Estimates for ideal, clean interfaces

ML-estimated r2SCAN+rVV10 predicts that cubic Ba3SnO(110) deposited on hexagonal Ti2InN(0001) has a work of separation of 1.1 J/m².
ML-estimated r2SCAN+rVV10 gives Ce(001) on MoC(10−11) (tungsten carbide structure) (remark: this method has passed no lab check, and failed one on pairs that react) a work of separation of 3.5 J/m².
ML-estimated r2SCAN+rVV10 gives tetragonal Sr2Nb5O9(001) deposited on orthorhombic SrCaGe(001) (remark: this method failed a lab check: work of separation) a work of separation of 1.5 J/m².
ML-estimated r2SCAN+rVV10 gives monoclinic TaAs2(10-1) deposited on CsCl-type NdZn(111) a work of separation of 2.4 J/m².